Estimates from a network trained on simulations for possibly hypothetical materials

When AlCd2AsS2 (Pmn21) is calculated with ML-r2SCAN+rVV10, the average electron effective mass is 0.169 m0.
We ran ML-r2SCAN+rVV10 on CH6O8As2Pu (P21/c) and found that its average electron effective mass is 36 m0.